Every entry in this file is a machine-learned estimate of what the listed functional would return, not a calculated or measured result. Some random noise has been added.

Modelling Se at a site normally held by Si at the junction of a-Sc0.9Hf0.1O1.55 and Si(100) (remark: an idealized interface; a learned potential made the glass) with surrogate r2SCAN, one finds that the interfacial dopant segregation energy is -1.30 eV.
Applied to the Be_Si–Coᵢ center in diamond cubic silicon (#227), surrogate HSE06 gives the binding energy Eb for neutral defects (positive means attraction) as 1.99 eV.
The surrogate r2SCAN interfacial dopant segregation energy for a single Cu interstitial where Na meets SiGe(110) (remark: an idealized interface) is about -1.4 eV.
The surrogate HSE06 binding energy E_b (energy released on pairing) for neutral pair from neutral constituents for a N_O-Sb_Ga pair in beta-Ga2O3 (C2/m) is 3.79 eV.
Result for the dopant-decorated vacancy Be3PV in diamond-cubic germanium (Fd-3m, #227), surrogate HSE06 level, full dissociation energy (cost of separating the cluster into a vacancy and individual dopants, all neutral): 3.6 eV.
Within the surrogate HSE06 approximation, the interstitial binding energy (relative to the existing neutral cluster and a distant neutral interstitial, positive if bound) for a single Na interstitial trapped by a vacant site bordered by two P in substitutional positions in diamond-cubic Ge (Fd-3m) takes the value 2.7 eV.
